Surrogate-model predictions

[ML-estimated r2SCAN+rVV10] P-62m SrP(10-10) on Pm-3m Ca3BiN(110): work of separation = 0.9 J/m²
[ML-estimated r2SCAN+rVV10] I4/mmm WSi2(001) on Pm-3n Mo3Ge(110): work of separation = 5 J/m²
[ML-estimated r2SCAN+rVV10] NdPt2(110) [Fd-3m]/YIr2(100) [Fd-3m] junction: work of separation = 3.7 J/m²
[ML-estimated r2SCAN+rVV10] PtGe(001) [Pnma]/SiS2(110) [Ibam] junction (remark: this method failed a lab check: work of separation): work of separation = 0.3 J/m²
[ML-estimated r2SCAN+rVV10] Fm-3m Ag(111) on Fm-3m NiSi2(111): work of separation = 2 J/m²
[ML-estimated r2SCAN+rVV10] NbRu(111) [P4/mmm]/ZrH2(101) [I4/mmm] junction: work of separation = 3.2 J/m²
[ML-estimated r2SCAN+rVV10] CaF2(110) [Fm-3m]/Na2Se(110) [Fm-3m] junction: work of separation = 0.6 J/m²
[ML-estimated r2SCAN+rVV10] PbF4(001) [I4/mmm]/Sr2TiO4(001) [I4/mmm] junction: work of separation = 0.9 J/m²